Learned estimates of DFT results for possibly hypothetical materials:

compound & method & remark & hole barrier from the first layer into the second [eV] \\
\hline
Ba0.5Sr0.5TiO3/NaTaO3 on CaSnO3(001) & an ML model of a dielectric-dependent hybrid + spin-orbit coupling & this method failed a lab check & 0.5 \\
CaHfO3/NaTa0.25Sb0.75O3 interface, strained to LSAT (001) & an ML model of a dielectric-dependent hybrid + spin-orbit coupling & this method failed a lab check & 0.6 \\